Machine-learning estimates, not calculations

molybdenite (MoS2) (P6_3/mmc), sodium in an interstitial position paired with chlorine in an interstitial position | ML-predicted HSE06 | binding energy of the complex for E_F at the VBM (positive = bound) -0.13 eV